1. MgBaS₂ in #166, at 300 K: ML-DFT-r2SCAN κL (isotopically pure) 2.18 W/m·K
2. Rb₃KCe₂Se₆ in #12, at 300 K: ML-r2SCAN+rVV10 κL (isotopically pure) 1.67 W/m·K